Estimates only: a machine-learned model predicted what each named method would give, and no value below is a calculation or measurement. Some random noise has been added.

Within the ML-estimated r2SCAN approximation, the relaxed film-substrate work of separation for α-cristobalite-type SiO2(111) covered first with H at 8.6 atoms per nm² and then with Rh(111) (remark: not checked against measurements) takes the value about 0.23 J/m2.
With ML-estimated HSE06, the neutral complex binding energy for a pair of adjacent defects in SiGe, ordered as zinc blende (the real alloy is random) comprising the Be_Si substitutional defect and a single Pd atom replacing Si is 0.3 eV.
In ML-estimated r2SCAN, the segregation energy (minimum dopant energy over interface sites minus its energy within the semiconductor) associated with C on the Si sublattice at the boundary between SiGe(001) and a film of amorphous Ti0.8Si0.2O2 (remark: an idealized interface; a learned potential made the glass) is -1.4 eV.
With the ML-estimated r2SCAN functional, the segregation energy (dopant energy at the best interface site minus that inside the semiconductor) for C occupying one Si site at the junction of Mo3Ge (A15) and Si(001) (remark: an idealized interface) works out to about -0.33 eV.
ML-estimated r2SCAN+rVV10 relaxed work of separation (cost per unit area of detaching the film, with the impurity on the more favourable face) for rock salt-type VC(110) coated with In(101), with a sheet density of 1.0e15 C atoms per cm² at the boundary (remark: this method has passed no lab check, and failed one on pairs that react): 0.8 J/m².
The ML-estimated HSE06 value of the binding energy (drop in energy from two distant neutral defects to one neutral pair) for the nearest-neighbour configuration of P on the Mo sublattice and Hf on the Te sublattice in monolayer MoTe2 is 2.9 eV.
